{"formula": "La3Co2Cu4", "sg": "P-6", "xc": "ML-r²SCAN", "ratio of bulk to shear moduli (K/G)": 3.41}
{"formula": "ErPdSi", "sg": "Cmmm", "xc": "ML-r²SCAN", "ratio of bulk to shear moduli (K/G)": 1.98}
{"formula": "Ti4WGa3", "sg": "I4/mmm", "xc": "ML-r²SCAN", "ratio of bulk to shear moduli (K/G)": 2.80}
{"formula": "Na3AcLaC5S2", "sg": "I-4m2", "xc": "ML-r²SCAN", "ratio of bulk to shear moduli (K/G)": 2.11}
{"formula": "La2Zr2O5Te2", "sg": "I4/mmm", "xc": "ML-r²SCAN+rVV10", "ratio of bulk to shear moduli (K/G)": 1.77}
{"formula": "Ca2MnC2", "sg": "C2/m", "xc": "ML-r²SCAN", "ratio of bulk to shear moduli (K/G)": 1.99}
{"formula": "ZrPtAl3", "sg": "Pnma", "xc": "ML-r²SCAN", "ratio of bulk to shear moduli (K/G)": 1.96}
{"formula": "Sn4MoTeS2", "sg": "P2/m", "xc": "ML-r²SCAN+rVV10", "ratio of bulk to shear moduli (K/G)": 2.08}
{"formula": "RbK2BAs2", "sg": "C2/c", "xc": "ML-r²SCAN+rVV10", "ratio of bulk to shear moduli (K/G)": 2.39}
{"formula": "Y3AsMo5", "sg": "I4/mcm", "xc": "ML-r²SCAN", "ratio of bulk to shear moduli (K/G)": 2.36}
{"formula": "Zr6AlV2Fe4Pt2", "sg": "Amm2", "xc": "ML-r²SCAN", "ratio of bulk to shear moduli (K/G)": 2.33}
{"formula": "Sc3Pd4", "sg": "R-3", "xc": "ML-r²SCAN", "ratio of bulk to shear moduli (K/G)": 4.47}
{"formula": "Zr2NiPt9", "sg": "P4/mmm", "xc": "ML-r²SCAN", "ratio of bulk to shear moduli (K/G)": 2.48}
{"formula": "La6ThCu5Rh5", "sg": "P-6m2", "xc": "ML-r²SCAN", "ratio of bulk to shear moduli (K/G)": 4.16}
{"formula": "Y8SiSe4S3", "sg": "R-3m", "xc": "ML-r²SCAN+rVV10", "ratio of bulk to shear moduli (K/G)": 1.66}
{"formula": "Sc5ZnGa4", "sg": "P4/mmm", "xc": "ML-r²SCAN", "ratio of bulk to shear moduli (K/G)": 2.00}
{"formula": "Eu7Mg36Ir14Ru5", "sg": "Pmm2", "xc": "ML-r²SCAN", "ratio of bulk to shear moduli (K/G)": 2.13}
{"formula": "Hf3IrAu2Rh3", "sg": "P-62m", "xc": "ML-r²SCAN", "ratio of bulk to shear moduli (K/G)": 3.13}
{"formula": "YTa2O5N", "sg": "P21", "xc": "ML-r²SCAN", "ratio of bulk to shear moduli (K/G)": 1.98}
{"formula": "BaN2Ge2", "sg": "P4/mmm", "xc": "ML-r²SCAN", "ratio of bulk to shear moduli (K/G)": 1.78}
{"formula": "ZnCo4Ni", "sg": "P4/mmm", "xc": "ML-r²SCAN", "ratio of bulk to shear moduli (K/G)": 2.19}
{"formula": "Ca2Ga3B2Rh7Au", "sg": "P-4", "xc": "ML-r²SCAN", "ratio of bulk to shear moduli (K/G)": 2.47}
{"formula": "Cr6O7F5", "sg": "I4", "xc": "ML-r²SCAN+U", "ratio of bulk to shear moduli (K/G)": 1.93}
{"formula": "V3AlN", "sg": "Cmcm", "xc": "ML-r²SCAN", "ratio of bulk to shear moduli (K/G)": 1.79}
{"formula": "Sr4ZnN4", "sg": "P-1", "xc": "ML-r²SCAN", "ratio of bulk to shear moduli (K/G)": 2.04}
{"formula": "MgFeCu2", "sg": "I-4m2", "xc": "ML-r²SCAN", "ratio of bulk to shear moduli (K/G)": 2.37}
{"formula": "Ca4Al6O12Se", "sg": "I-43m", "xc": "ML-r²SCAN", "ratio of bulk to shear moduli (K/G)": 3.05}
{"formula": "Sc4Pd4Pt5", "sg": "I4/m", "xc": "ML-r²SCAN", "ratio of bulk to shear moduli (K/G)": 3.26}
{"formula": "Zr2TiPd", "sg": "P4/mmm", "xc": "ML-r²SCAN", "ratio of bulk to shear moduli (K/G)": 3.04}
{"formula": "Rb3La3PaSe8", "sg": "R-3m", "xc": "ML-r²SCAN+rVV10", "ratio of bulk to shear moduli (K/G)": 1.83}
{"formula": "Ca3AsN5", "sg": "I4/mcm", "xc": "ML-r²SCAN", "ratio of bulk to shear moduli (K/G)": 1.67}
{"formula": "HfZrZn", "sg": "C2/m", "xc": "ML-r²SCAN", "ratio of bulk to shear moduli (K/G)": 2.50}